Estimated by a model fitted to DFT

Calculations on the Y_{Ge}-Be_{Ge} complex in diamond-cubic Ge (Fd3̄m) with estimated HSE yield an association energy (positive = bound) for Fermi level at the conduction band minimum of -0.49 eV.

Calculations on interstitial Be next to interstitial H in wurtzite AlN (P63mc) with ML-estimated HSE yield an association energy (positive = bound) for Fermi level at the conduction band minimum of 0.34 eV.

Calculations on Bi migration by the interstitial mechanism in SiC (F-43m) (3C, charge +1) with ML-estimated r²SCAN yield a migration barrier of 2.48 eV.

Calculations on the P_{Al}-N_{O} complex in α-Al₂O₃ (R3̄c) with ML-HSE (remark: shallow levels aren't counted) yield a (3−/5−) charge transition level above the VBM of 7.89 eV.

With ML-r²SCAN, we obtain for S migration by the vacancy mechanism in ZrSiO4 (I41/amd) (zircon-type, on O's site, paired with a vacancy of O, charge 0) a migration barrier of 4.01 eV.

With surrogate HSE, we obtain for the Nb_{Ga}-Hf_{Ga} complex in wurtzite GaN (P6₃mc) (remark: shallow levels aren't counted) a (3+/2+) charge transition level above the VBM of 1.56 eV.

Calculations on the Cuᵢ-Sb_{Si} complex in zinc-blende SiGe (ordered alloy) with ML-predicted HSE yield an association energy (positive = bound) for Fermi level at the conduction band minimum of 0.53 eV.

With estimated HSE, we obtain for S on O's site next to Zr on In's site in bixbyite In2O3 (Ia-3) an association energy (positive = bound) for S_{O}× + Zr_{In}• ⇌ (S_{O}-Zr_{In})• of -0.25 eV.

With ML-estimated HSE, we obtain for the Te_{N}-Be_{Si} complex in β-Si₃N₄ an association energy (positive = bound) for neutral defects of 7.21 eV.

Calculations on Re on Zr's site next to interstitial N in monoclinic ZrO2 (P21/c) with estimated HSE yield an association energy (positive = bound) for Re_{Zr}••• + Nᵢ•• ⇌ (Re_{Zr}-Nᵢ)••••• of -1.03 eV.

With surrogate HSE, we obtain for the Ca_{Si}-C_{O} complex in alpha-quartz SiO₂ (P3₂21) an association energy (positive = bound) for C_{O}× + Ca_{Si}′ ⇌ (C_{O}-Ca_{Si})′ of 2.65 eV.

With surrogate HSE, we obtain for C on Hf's site next to Ca on Hf's site in monoclinic HfO2 (P21/c) an association energy (positive = bound) for C_{Hf}•• + Ca_{Hf}× ⇌ (C_{Hf}-Ca_{Hf})•• of 1.58 eV.